Crystal & Symmetry & Functional & λ at the reflectance dip [nm] \\
\hline
monoclinic Ba$_{4}$Al$_{12}$ZnCuNi$_{2}$ & Pm & ML-r²SCAN & 591 \\
orthorhombic Ca$_{2}$LaZn$_{2}$Ga intermetallic & P222$_{1}$ & ML-r²SCAN & 562 \\
tetragonal NbGe$_{2}$Mn$_{3}$ & P4/mmm & ML-r²SCAN & 440 \\
VReB2 & I41md & ML-r²SCAN & 453 \\
orthorhombic AlGa$_{3}$Fe$_{2}$P$_{6}$ (aluminum gallium iron phosphide) & Cmcm & ML-r²SCAN & 529 \\
orthorhombic Hf$_{2}$Sc$_{5}$MoAs$_{7}$ (hafnium scandium molybdenum arsenide) & Pmmn & ML-r²SCAN & 528 \\
Mg2CuGa3 & Fmmm & ML-r²SCAN & 598 \\
triclinic Ba$_{2}$MgAgSnAu$_{2}$ & P$\bar{1}$ & ML-r²SCAN & 487 \\
monoclinic V$_{5}$Sb$_{6}$ (vanadium antimonide) & C2/m & ML-r²SCAN & 515 \\
Ti16Ga4C8SO3 & P-6m2 & ML-r²SCAN & 476 \\
orthorhombic AuAsTe & Pnma & ML-r²SCAN+rVV10 & 520 \\
Ba2YPtO6 & Fm-3m & ML-r²SCAN & 562 \\
AgRu(PO4)2 & C2/m & ML-r²SCAN & 483 \\
Au6 B1 Ba2 Zn1 & R$\bar{3}$m, rhombohedral & ML-r²SCAN & 550 \\
PuLa2Ge & P4/nmm & ML-r²SCAN & 482 \\
hexagonal W$_{3}$GeTe$_{2}$ & P6$_{3}$/mmc & ML-r²SCAN+rVV10 & 513 \\
Sc2Co2Ge & Immm & ML-r²SCAN & 491 \\
Sc4IrAl & C2/c & ML-r²SCAN & 432 \\
tetragonal La$_{2}$As$_{2}$Pb & P4/mbm & ML-r²SCAN & 542 \\
ScY4Au5 & P4/mmm & ML-r²SCAN & 454 \\
orthorhombic Sr$_{3}$LaSn$_{4}$Pt$_{8}$ intermetallic & Pmmn & ML-r²SCAN & 449 \\
tetragonal La$_{5}$Ni$_{4}$Ag intermetallic & P4/mmm & ML-r²SCAN & 626 \\
tetragonal TaRhIrFe intermetallic & I$\bar{4}$m2 & ML-r²SCAN & 660 \\
tetragonal Pd$_{4}$CuAgP (palladium copper silver phosphide) & P4/mmm & ML-r²SCAN & 537 \\
CaGd2Ag3 & P-3m1 & ML-r²SCAN & 465 \\
NiPdSiZn & F-43m & ML-r²SCAN & 621 \\
tetragonal Y$_{5}$Zn$_{2}$Sb (yttrium zinc antimonide) & I4/mcm & ML-r²SCAN & 432 \\
MgNi2In5 & Immm & ML-r²SCAN & 477 \\
tetragonal Y$_{2}$Rh$_{3}$InSi$_{4}$ (yttrium rhodium indium silicide) & P$\bar{4}$m2 & ML-r²SCAN & 505 \\
NbMnGe6 & P4/mmm & ML-r²SCAN & 498 \\
rhombohedral Sc$_{4}$PtB$_{2}$Ga & R$\bar{3}$m & ML-r²SCAN & 519 \\
tetragonal LaZr$_{2}$Ga$_{2}$ intermetallic & I4/mmm & ML-r²SCAN & 587 \\